Estimates, from a fitted model

# ML-estimated thermal conductivity [W/(m K)]; ML-estimated fusion temperature [K]; ML-estimated volume per atom V₀ [Å³]; ML-estimated heat of formation [eV/atom]
Sm2Ge2O7 2.6, 1765, 13.20, -2.9
CsTeAg 0.75, 1047, 36.7, -0.74
PtAs1.84P0.16 (Pa-3) 12, 1561, 17.59, -0.59
ZnBaCr2O8 2.2, 1199, 14.43, -2.1
RbEu2I5 0.74, 912, 43.9, -1.8
LiCoBr3 1.4, 691, 24.1, -1.1
CuCr1.3Sn0.7S4 1.4, 1291, 18.28, -0.71
YAgSe2 1.0, 1394, 24.8, -1.4
Ca2Y2O5 2.9, 2344, 14.35, -3.6
ScAgS2 1.4, 1510, 19.86, -1.4
CsZnCl3 0.61, 635, 30.5, -1.9
ScGeTe3 1.5, 1150, 29.9, -0.75
Na2YLuF8 3.4, 1182, 12.66, -4.0
Sm2Si2Se3O13 2.4, 1272, 13.10, -2.4
Sr2TlI5 0.48, 858, 42.1, -1.6
Yb2As3Au4 10, 1204, 20.0, -0.61
Mg0.25Mn0.75As0.968 3.5, 1203, 18.04, -0.39
Mg3Ba3Te2Ga4Se14 0.60, 1184, 28.0, -1.2
Y2SeO2 8, 2341, 17.14, -3.6
Cu0.75Ag0.192Na0.008InTe2 1.8, 999, 30.3, -0.32
Lu0.1NbV1.9 12, 2066, 15.76, -0.07
RbMgI3 (rubidium magnesium iodide) 0.52, 740, 38.7, -1.5
SrSn2Au2 29, 1135, 24.7, -0.53
Sr3Pr3Cr3SbO19 1.9, 1549, 14.56, -2.7
CePSe2S 1.1, 1319, 24.9, -1.3
BaAg2PdS4 0.73, 1139, 22.8, -0.77
MgSi2 15, 1116, 20.1, -0.03
Ca2Ni12P7 7.9, 1517, 12.69, -0.73
Sn4Bi2Te7 (R-3m) 0.64, 846, 32.2, -0.30
Mn2TeGe3Se3Bi2 1.0, 935, 24.5, -0.37
Si2.76Ge0.24N3.71O0.22 22, 2134, 11.30, -1.3
TbGaSe3 1.0, 1307, 25.1, -1.4